Estimates for ideal, clean interfaces

{"formula": "PbTi3O7(001) (P21/m)/ZnS(111)A (F-43m)", "xc": "ML-estimated r2SCAN+rVV10", "interfacial work of separation [J/m²]": 0.9}
{"formula": "CaAg(010) (Cmcm)/Th2N2Te(103) (I4/mmm)", "xc": "ML-estimated r2SCAN+rVV10", "remark": "this method failed a lab check: work of separation", "interfacial work of separation [J/m²]": 1.1}
{"formula": "Fm-3m Co2MnGa(110) on Pnma ZrGe(001)", "xc": "ML-estimated r2SCAN+rVV10", "interfacial work of separation [J/m²]": 2.9}
{"formula": "W5Si3(101) (I4/mcm)/Ta2N(11-2-1) (P-31m)", "xc": "ML-estimated r2SCAN+rVV10", "interfacial work of separation [J/m²]": 4.6}